These calculated values have been blurred a little, so none is exact.

Based on approximate DFT-HSE06, the transition level above valence band (0/-2) for the Mg(Hf)–Sr(Hf) complex in monoclinic HfO2 (P21/c) (remark: the host may rearrange around Mg_Hf–Sr_Hf(0); the host may rearrange around Mg_Hf–Sr_Hf(-2)) is estimated at 1.75 eV.
Property: transition level above valence band (0/-1); system: the N(O)–Nb(Hf) complex in monoclinic HfO2 (P21/c); approximate DFT-HSE06 value: 4.50 eV.
The table lists the approximate PBE0 transition level above valence band (-1/-2) for the Si(Hf)–Zr(Hf) complex in o-HfO2 (Pca21) as 5.56 eV.
The table lists the approximate DFT-HSE06 transition level above valence band (0/-2) for the Ga(Mg)–H(i) complex in B1 MgO as 6.10 eV.
The approximate PBE0 number for the transition level above valence band (0/-1) of the La(Hf)–Sn(Hf) complex in baddeleyite-type HfO2 is 1.47 eV.
Approximate PBE0 predicts the transition level above valence band (-2/-3) for the C(O)–Ti(Al) complex in corundum (Al2O3) (remark: C_O–Ti_Al(-3) has rearranged away from the named sites) to be about 8.47 eV.
We report the approximate PBE0 transition level above valence band (+1/0) for the Zr(Ga)–Va(Ga) complex in β-Ga2O3 (remark: the host may rearrange around Zr_Ga–v_Ga(+1); Zr_Ga–v_Ga can rearrange into a lower defect) as 1.64 eV.
With approximate PBE0, the transition level above valence band (+1/0) for Li on Mg's site next to Sc on Mg's site in MgO (Fm-3m) is 0.1 eV.
Property: transition level above valence band (+1/-1); system: a vacancy of O next to interstitial H in MgO (Fm-3m) (remark: the atom fills the vacancy; at or just beyond a band edge in HSE06); approximate PBE0 value: 7.2 eV.
In the case of the Zr(Sc)–Va(Sc) complex in C-type Sc2O3 (remark: the host may rearrange around Zr_Sc–v_Sc(+2); the host may rearrange around Zr_Sc–v_Sc(+1)), the transition level above valence band (+2/+1) from approximate DFT-r2SCAN is about -0.32 eV.
Note on Si on As's site next to Si on As's site in zinc-blende GaAs (F-43m): transition level above valence band (0/-1) with approximate DFT-r2SCAN is 0.24 eV.
Here the transition level above valence band (+1/0) for the Al(Sc) defect in cubic Sc2O3 is given by approximate DFT-r2SCAN as 0.04 eV.
Q: What is the approximate DFT-r2SCAN transition level above valence band (0/-1) for the F(O)–Va(Zn) complex in wurtzite ZnO? A: about -0.1 eV.
If approximate DFT-r2SCAN is used for the Va(O)–Va(O) complex in Si2N2O (Cmc21), the resulting transition level above valence band (0/-1) is about 4.14 eV.
At the approximate DFT-HSE06 level, the transition level above valence band (-1/-2) for the F(O)–Va(O) complex in θ-Al2O3 (remark: at or just beyond a band edge in HSE06) is about 7.14 eV.
As for the Va(O)–H(i) complex in hafnon (HfSiO4) (remark: the atom fills the vacancy), the transition level above valence band (+1/-1) with approximate DFT-HSE06 comes out at about 5.7 eV.
With approximate PBE0, the transition level above valence band (-2/-4) for Ge on Y's site next to a vacancy of Y in cubic Y2O3 (Ia-3) (remark: Ge_Y–v_Y(-4) may not be converged) is about 5.14 eV.
Approximate DFT-HSE06 transition level above valence band (+5/+4) for the C(O)–Hf(Al) complex in alpha-Al2O3 (remark: C_O–Hf_Al(+5) may not be converged; C_O–Hf_Al(+4) may not be converged; the host may rearrange around C_O–Hf_Al(+4); the host may rearrange around C_O–Hf_Al(+5)): about 0.97 eV.
